Surrogate-model predictions for possibly hypothetical materials (not first-principles results).

Calculations on the F_{O} defect in LiCuCO3 (P21/c, monoclinic) with ML-DD-RSH-CAM (remark: further charges may be stable) yield a transition level above valence band (+1/0) of 2.15 eV.
Calculations on YSn2O3Cl (P4/nmm, tetragonal) (at 300 K) with ML-r2SCAN yield an isotopically pure lattice thermal conductivity of 3.7 W/(m K).
Calculations on the (11-20) surface of Mo2SeS3 (P3m1, trigonal) with an ML model of the study of adsorption in HSE06 (starting from r2SCAN+rVV10's structures) yield an adsorption energy of CO by HSE06 of -1.64 eV.
Calculations on Sr4TeS3 (R3m, rhombohedral) with ML-r2SCAN+rVV10 yield a shear modulus of 7.7 GPa.
With ML-HSE06+SOC, we obtain for the In0.0625Al0.9375As0.4375Sb0.5625/CdxMg1−xSe (x = 0.1875) heterojunction, strained to InP (001) (remark: this method failed a lab check) a hole barrier from the first layer into the second of 1.85 eV.
Calculations on amorphous Hf41Zr38Mg14Co7 oxide with ML-r2SCAN+rVV10 (remark: a learned potential made the glass) yield a Young's modulus of 139 GPa.
Calculations on P-3m1 MgAl2C2(0001) on P-4m2 AlInP2(001) [zincblende (100)], fit 3 with ML-r2SCAN+rVV10 with HSE06 band edges yield a valence offset (film less substrate) of 0.48 eV.
Calculations on a-As-Se-Ge (36 at.% Se and 8 at.% Ge, balance As) with an ML model of a learned potential yield a density of 4.34 g/cm³.
Calculations on a-SiSrON (32.7 at.% Si, 11.5 at.% Sr, 14 at.% O and 41.9 at.% N) with ML-r2SCAN+rVV10 (remark: a learned potential made the glass) yield a Young's modulus of 134 GPa.
With ML-r2SCAN, we obtain for La5PtSc4 (P4/mmm, tetragonal) a bulk modulus of 40.8 GPa.
With ML-r2SCAN+U, we obtain for the (1-11) surface of Mn3Cu8AuS6 (P-1, triclinic) an ionization potential of 5.00 eV.
With ML-r2SCAN, we obtain for TaN12 (Fm-3m, cubic) a formation energy of 0.26 eV per atom.
With ML-r2SCAN+rVV10, we obtain for amorphous tin barium oxide (Ba/(Sn+Ba) = 0.4) (remark: a learned potential made the glass) a density of 5.89 g/cm³.
Calculations on the Zn_{Cd} defect in Ag2CdSiTe4 (I-42m, tetragonal) with ML-r2SCAN+rVV10 with HSE06 band edges (remark: further charges may be stable) yield a transition level above valence band (+1/0) of 0.01 eV.
With ML-r2SCAN+rVV10, we obtain for amorphous tin germanium indium oxide (Sn0.77Ge0.2In0.03O1.985) (remark: a learned potential made the glass) a density of 6.16 g/cm³.
With ML-r2SCAN, we obtain for Ti2CrMn (P4/mmm, tetragonal) a plasma frequency of 4.49 eV.
With ML-r2SCAN, we obtain for NdHoO4 (I41/amd, tetragonal) a shear modulus of 62 GPa.
With ML-r2SCAN, we obtain for amorphous Si92Ca8 oxynitride with 62% N (remark: a learned potential made the glass) a static dielectric constant of 7.7.
Calculations on NiB48As8 (Cmcm, orthorhombic) with ML-HSE06 with spin-orbit coupling where it matters, over all directions yield a mean electron effective mass of 0.63 electron masses.
Calculations on ScLaPd4Nb2 (P4/mmm, tetragonal) with ML-r2SCAN yield a plasma frequency of 4.16 eV.
Calculations on Sc3CBi (Cmmm) with ML-r2SCAN (remark: without LO-TO splitting) yield a highest zone-center phonon frequency of 553 cm⁻¹.
With ML-r2SCAN, we obtain for a Mo3Ca electrode on ZrO2, with 2 O/nm² at the interface (remark: a learned potential made the glass) a unrelaxed work of separation of 3.28 J/m².
Calculations on the Mn_{Ag} defect in BaAgSb (P63/mmc, hexagonal) with ML-HSE06 (remark: further charges may be stable) yield a transition level above valence band (+1/0) of 0.30 eV.
Calculations on the (101) surface of Se10H4O4Pb (P-1, triclinic) (from the bulk band edges) with ML-r2SCAN+rVV10 yield an ionization potential of 5.76 eV.